Estimates from a network trained on simulations for real and hypothetical materials.

[ML-r2SCAN] ZrCo2P2 in P-3m1, trigonal: plasma frequency = 3.86 eV
[ML-r2SCAN] La5YIr3 in Cm, (010) surface: work function = 2.66 eV
[ML-r2SCAN] Sr2VO3N in P21, (10-2) surface: surface energy = 0.82 J/m2
[ML-r2SCAN] NaPbBrF2 in P4mm, tetragonal: hole mass = 1.91 m_e
[ML-r²SCAN with HSE06 band edges] MoRh3/GaP(100) Schottky contact (remark: this method failed a lab check): electron barrier = 1.22 eV
[ML-r²SCAN+rVV10] ReB2(11−20)–Ir(111) interface (remark: this method failed a lab check): work of separation = 5.39 J/m²
[ML-r²SCAN with HSE06 band edges] RbSbHF3 in P-1, triclinic, H self-interstitial (H_i) (remark: further charges may be stable): transition level above valence band (0/-1) = 3.07 eV
[ML-r2SCAN] NaLi9Sc2AlF19 in P-6m2, hexagonal: electron effective mass = 19.7 m_e
[ML-HSE06] melt-quenched amorphous Al–Mg–Si–Sc–O (19.4 at.% Al, 9.3 at.% Mg, 6.9 at.% Si, 4.9 at.% Sc and 59.5 at.% O) (remark: a learned potential made the glass): predicted gap with tail states = 5.31 eV
[an ML model of the study of a defect (r²SCAN+rVV10, against HSE06's band edges)] CdZn2Se3 in Cc, monoclinic, Al at the Zn position (AlZn) (remark: further charges may be stable): defect's formation energy in mid-gap, under the growth that favours it = -0.37 eV
[ML-r2SCAN] Y9Mn10Al5Rh3 in C222: bulk modulus = 75 GPa
[ML-r2SCAN] BaFe2Al2O7 in Cmcm, orthorhombic: static dielectric constant = 10.1
[ML-HSE06] Eu2CdAs2 in Cmc2_1, orthorhombic: predicted band gap = 0.34 eV
[ML-r2SCAN] Nb3TiPt2N in Immm, orthorhombic: plasma frequency = 3.40 eV
[ML-r2SCAN] La2Sn5/c-BN(001) Schottky contact: interface energy = 3.44 J/m²
[ML-r²SCAN+rVV10] GaCuP2Br2Cl2 in Cm, monoclinic: hole mass = 2.72 m_e
[ML-r²SCAN+rVV10 with HSE06 band edges] ordered Mg0.5Zn0.5Te in P3m1, trigonal, Gd at the Mg position (GdMg) (remark: further charges may be stable; 4f levels left out): transition level above valence band (+1/0) = 2.30 eV
[ML-r2SCAN] Mo3N4(041) surface in Cmcm, orthorhombic: work function = 4.84 eV
[ML-r²SCAN with HSE06 band edges] BaAgP in Fd-3m, cubic, vacancy on the P sublattice (VP), growth conditions most conducive to defect formation (remark: further charges may be stable): formation energy with Fermi level in mid gap = 1.38 eV
[ML-r²SCAN+U] Rh2IrO5 in C2/c, monoclinic: formation energy = -0.92 eV/atom
[an ML model of a dielectric-dependent hybrid+SOC] Ba0.5Pb0.5SnO3/LaInO3 interface on PbZr0.25Sn0.75O3(001) (remark: this method failed a lab check): hole barrier from the first layer into the second = -0.10 eV
[ML-r2SCAN] Ce3YNi6Sn12Pd2 in P6/mmm, hexagonal: plasma frequency = 2.88 eV
[ML-r2SCAN] elemental boron in Im-3m, cubic, Si in dilute solid solution: heat of solution from its element = 1.43 eV
[ML-r2SCAN] Sr12Li4Sn4N2O3 in P-4m2: plasma frequency = 0.83 eV